Estimated by a model fitted to DFT

Formula, Theory, Remark, Result
CuI(111)A [F4̄3m] covered by Ti₂AlC(0001) [P6₃/mmc], estimated r2SCAN+rVV10, this method failed a lab check: work of separation, work of interfacial separation 1.43 J/m2
Sr₃SnO(100) [Pm3̄m] covered by Al(111) [Fm3̄m], estimated r2SCAN+rVV10, -, work of interfacial separation 1.3 J/m2
NaN₃(112̄0) [R3̄m] covered by CuSe₂(001) [Pnnm], estimated r2SCAN+rVV10, this method failed a lab check: work of separation, work of interfacial separation 0.31 J/m2
Ni(001) on Si-terminated Mo₃Si(110), estimated r2SCAN+rVV10, "this method has passed no lab check, and failed one on pairs that react", work of separation (WoS) 4.26 J/m2
BaCl₂(001) [Pnma] covered by TeO₂(110) [P4₁2₁2], estimated r2SCAN+rVV10, -, work of interfacial separation 0.55 J/m2
OsAl₂(001) [I4/mmm] covered by Ta(110) [Im3̄m], estimated r2SCAN+rVV10, this method failed a lab check: work of separation, work of interfacial separation 3.78 J/m2
Rb₂PtCl₆(111) [Fm3̄m] covered by MgI₂(0001) [P3̄m1], estimated r2SCAN+rVV10, -, work of interfacial separation 0.22 J/m2
ZrB₁₂(100) [Fm3̄m] covered by NiSi₂(110) [Fm3̄m], estimated r2SCAN+rVV10, -, work of interfacial separation 2.46 J/m2
InTaO₄(010) [P2/c] covered by PbSb₂O₆(101̄1) [P3̄1m], estimated r2SCAN+rVV10, -, work of interfacial separation 1.39 J/m2
Pm-3m LuPd(111) on Pm-3m SrMg(100), estimated r2SCAN+rVV10, -, work of interfacial separation 2.37 J/m2
K₂S(111) [Fm3̄m] covered by Nb(110) [Im3̄m], estimated r2SCAN+rVV10, this method failed a lab check: work of separation, work of interfacial separation 0.4 J/m2
BeF₂(101̄0) [P3₁21] covered by Ti₃AlC₂(0001) [P6₃/mmc], estimated r2SCAN+rVV10, this method failed a lab check: work of separation, work of interfacial separation 1.71 J/m2
Ni₂Ge(001) [Pnma] covered by Al(100) [Fm3̄m], estimated r2SCAN+rVV10, -, work of interfacial separation 3.7 J/m2
SrS(100) [Fm3̄m] covered by CdAs₂O₆(101̄0) [P3̄1m], estimated r2SCAN+rVV10, -, work of interfacial separation 0.89 J/m2
NdHg(111) [Pm3̄m] covered by TaSb₂(101̄) [C2/m], estimated r2SCAN+rVV10, -, work of interfacial separation 2.02 J/m2
Te₂SO₇(010) [Pmn2₁] covered by Nb₅B₆(010) [Cmmm], estimated r2SCAN+rVV10, this method failed a lab check: work of separation, work of interfacial separation 1.07 J/m2